To the reader: each result here is what a machine-learned model estimates the named functional would give, not a calculation or measurement. Some random noise has been added.

For the interstitial trapping energy (energy before capture minus energy after, neutral charge states throughout) of the Ag interstitial added to a cluster of three In substituted next to a vacancy in silicon, ML-HSE06 yields 2.4 eV.
The short answer is that the ML-HSE06 binding energy (cost of moving the two defects far apart, all species neutral) for Mg at a site normally held by Si and vanadium on the Ge sublattice side by side in SiGe, ordered as zinc blende (the real alloy is random) is about 1.8 eV.
The ML-r2SCAN data give the segregation energy per atom (most stable interface position minus a position inside the semiconductor) for one Zn atom in an interstitial position at an interface site in the TiNi2Ga (relaxed from COD 1522461)/Ge(110) stack (remark: an idealized interface) as about -1.97 eV.
Note that the ML-r2SCAN work of separation for Pd(111) in contact with orthorhombic perovskite-type SrSnO3(001) across an interface containing C at a coverage of 0.36 ML (remark: not checked against measurements) is 2.0 J/m².
For the RhSi/Si(110) interface with the As_Si substitutional defect (remark: an idealized interface), the ML-r2SCAN interfacial dopant segregation energy is -0.9 eV.
The ML-r2SCAN+rVV10 number for the relaxed work of separation (cost per unit area of detaching the film, with the impurity on the more favourable face) of the Au(111)/monoclinic tungsten trioxide-type WO3(001) boundary decorated with 3.7e14 atoms/cm² of Mn (remark: this method failed a lab check: a work of adhesion's change between two substrates) is 0.8 J/m2.
Estimated relaxed film-substrate work of separation for an interface holding a sheet density of 4.0e14 B atoms per cm² between Mo(110) and NbC(001) (rock salt structure) (remark: not checked against measurements) (ML-r2SCAN): 2.9 J/m2.
For the segregation energy per dopant atom of the H_i defect at the Au (fcc)/Si(001) interface (remark: an idealized interface), ML-r2SCAN yields -0.3 eV.
Here the neutral-state binding energy for a complex of substitutional vanadium on the Hf site and an interstitial Mo atom at nearest-neighbour separation in monoclinic HfO2 is given by ML-HSE06 as 2.7 eV.
The entry for the Ru(0001)/Pd2Si(11-21) (Fe2P structure) stack with Mg at a dose of 5.6e14 cm^-2 between the layers (remark: this method has passed no lab check, and failed one on pairs that react) records the ML-r2SCAN+rVV10 relaxed adhesion energy (work per area to split the interface, minimized over which surface keeps the impurity) as about 3.8 J/m².
Result for silicon with B at a site normally held by Si sitting right next to substitutional Ca on the Si site, ML-HSE06 level, complex binding energy (sum of the two neutral formation energies minus that of the neutral pair): 1.11 eV.
For the Pt3Pb/Si(001) heterointerface hosting C at an interstitial site (remark: an idealized interface), the interface segregation energy (lowest-energy interface site minus semiconductor bulk site) at the ML-r2SCAN level of theory is about -1.7 eV.
The ML-r2SCAN value of the work of adhesion (energy per area to part the interface into relaxed surfaces, leaving the impurity where the energy is lower) for SrO(110) (rock salt structure) coated with Ru(0001), with Si at an areal density of 13.4 nm^-2 at the boundary (remark: not checked against measurements) is 1.8 J/m².
With ML-r2SCAN, the relaxed separation work for the Cu(111)/baddeleyite-type HfO2(-111) junction incorporating 0.44 ML of Cl (remark: not checked against measurements) is 0.2 J/m².
Here the segregation energy (final minus initial energy as the dopant leaves the semiconductor interior for the best interface site) for the Nb2AlC (MAX phase)/Ge(110) heterointerface hosting a single Sb atom replacing Ge (remark: an idealized interface) is given by ML-r2SCAN as -1.05 eV.
Entry for substitutional Pd on the Ge site and W substituting for Si side by side in SiGe, ordered as zinc blende (the real alloy is random): ML-HSE06 binding energy (energy released when two neutral defects form a neutral pair) = 0.9 eV.
The ML-HSE06 functional places the pair dissociation energy (energy needed to split the neutral pair into isolated neutral defects) for a complex of Al substituting for Si and the Ag-on-Si substitution at nearest-neighbour separation in zircon, ZrSiO4 at about -0.2 eV.
The segregation energy per atom (most stable interface position minus a position inside the semiconductor) for an interstitial Mn atom at the interface that SiGe(001) forms with ZrGe2 (remark: an idealized interface), according to ML-r2SCAN, is -2.4 eV.
